Learned estimates of DFT results.

We ran ML-r2SCAN on AuRh<sub>2</sub>Te<sub>4</sub> (C2/m) and found that its bulk modulus B<sub>0</sub> is 73 GPa.

We ran ML-r2SCAN+rVV10 with HSE06 band edges on the monolayer SnS<sub>2</sub>/Ru(10-11) interface (remark: this method failed a lab check) and found that its E<sub>c</sub> − E<sub>F</sub> at the interface is 0.84 eV.

We ran ML-r2SCAN on Na<sub>4</sub>OPt<sub>2</sub> (I4/mmm) and found that its bulk modulus B<sub>0</sub> is 62 GPa.

When V<sub>Mg</sub> in BeMg<sub>3</sub>Se<sub>4</sub> (I-42m) (Δμ at the growth limit of lowest defect ΔH<sub>f</sub>) is calculated with ML-r2SCAN with HSE06 band edges (remark: further charges may be stable), the formation energy with the Fermi level at midgap is 1.27 eV.

We ran ML-r2SCAN on amorphous Ta-Si-O-N (cation ratio Ta:Si = 63:37, N/(N+O) = 0.26) (remark: a learned potential made the glass) and found that its form. energy is -2.35 eV/atom.

When the In<sub>0.25</sub>Al<sub>0.4375</sub>Ga<sub>0.3125</sub>N/In<sub>0.1875</sub>Al<sub>0.375</sub>Ga<sub>0.4375</sub>N interface, coherently strained to (0001)-oriented Al<sub>0.625</sub>Ga<sub>0.375</sub>N is calculated with ML-HSE06 with spin–orbit coupling (remark: this method failed a lab check), the band offset CBM(second layer) − CBM(first layer) is 0.12 eV.

We ran ML-r2SCAN+rVV10 on a (010)-oriented HfLu<sub>2</sub>S<sub>6</sub>Te surface (Pmc2<sub>1</sub>) and found that its ionization energy is 5.84 eV.

We ran ML-r2SCAN+U+rVV10 on LiGaCO6 (P4/mmm) and found that its predicted band-gap energy is 2.64 eV.